Estimated by a model fitted to DFT

{"compound": "SrGa4(112) on top of LaRu2(100)", "method": "surrogate r²SCAN+rVV10", "work of separation [J/m²]": 2.43}
{"compound": "Mn5Ge3(10-10) on top of BeS(110)", "method": "surrogate r²SCAN+rVV10", "remark": "this method failed a lab check: work of separation", "work of separation [J/m²]": 0.8}
{"compound": "Ta2C(01-11) on top of SrSn2As2(0001)", "method": "surrogate r²SCAN+rVV10", "work of separation [J/m²]": 1.32}
{"compound": "P63/m Nb3Se4(10-10) on Fm-3m Rh(111)", "method": "surrogate r²SCAN+rVV10", "work of separation [J/m²]": 2.18}
{"compound": "Pnma LaAsTe(001) on P63/m Sr3GaN3(0001)", "method": "surrogate r²SCAN+rVV10", "work of separation [J/m²]": 1.12}
{"compound": "B4C(010) on top of KCl(100)", "method": "surrogate r²SCAN+rVV10", "work of separation [J/m²]": 0.3}
{"compound": "Pd2Si(10-10) on top of MgCl2(0001)", "method": "surrogate r²SCAN+rVV10", "remark": "this method failed a lab check: work of separation", "work of separation [J/m²]": 0.36}
{"compound": "Fd-3m C(111) on Fm-3m KCl(110)", "method": "surrogate r²SCAN+rVV10", "work of separation [J/m²]": 0.19}
{"compound": "Ti2O(01-11) on top of LaMg2(110)", "method": "surrogate r²SCAN+rVV10", "work of separation [J/m²]": 1.91}
{"compound": "ZnO(11-20) on top of ZnSiAs2(100)", "method": "surrogate r²SCAN+rVV10", "work of separation [J/m²]": 0.61}
{"compound": "Ho(10-11) on top of Ni2In3(01-11)", "method": "surrogate r²SCAN+rVV10", "work of separation [J/m²]": 2.66}
{"compound": "Co2MnSi(111) on top of Mo2C(111)", "method": "surrogate r²SCAN+rVV10", "work of separation [J/m²]": 4.4}